InAs₀.₇₅P₀.₂₅/Al₀.₃₇₅Ga₀.₆₂₅As₀.₅₆₂₅Sb₀.₄₃₇₅ heterojunction, coherently strained to (110)-oriented InP by ML-HSE06+SOC (remark: this method failed a lab check) → conduction band offset (Al₀.₃₇₅Ga₀.₆₂₅As₀.₅₆₂₅Sb₀.₄₃₇₅ relative to InAs₀.₇₅P₀.₂₅) 0.73 eV
non-crystalline Ge₀.₁₇Sb₀.₂₇Se₀.₃₈S₀.₁₈ by an ML model of a learned potential → specific mass 4.55 g/cm³
GaAs₀.₈₇₅Sb₀.₁₂₅/AlSb heterojunction, coherently strained to (001)-oriented GaAs by ML-HSE06+SOC (remark: this method failed a lab check) → conduction band offset (AlSb relative to GaAs₀.₈₇₅Sb₀.₁₂₅) 0.03 eV
W2Ni2RuSi in Cmcm by ML-r2SCAN → B0 295 GPa
CdTe(110)–RhO₂ interface by ML-r²SCAN with HSE06 band edges (remark: this method failed a lab check) → ΦBn 0.70 eV
In₀.₄₃₇₅Al₀.₅₆₂₅As₀.₃₇₅Sb₀.₆₂₅/In₀.₉₃₇₅Al₀.₀₆₂₅As₀.₆₂₅P₀.₃₇₅ heterojunction, coherently strained to (001)-oriented InAs by ML-HSE06+SOC (remark: this method failed a lab check) → valence band offset (In₀.₄₃₇₅Al₀.₅₆₂₅As₀.₃₇₅Sb₀.₆₂₅ relative to In₀.₉₃₇₅Al₀.₀₆₂₅As₀.₆₂₅P₀.₃₇₅) 0.35 eV
Ca2Ag2Ga in Immm by ML-r2SCAN → B0 50.3 GPa
In3Fe in Pmmn by ML-r2SCAN → unscreened plasma frequency 3.54 eV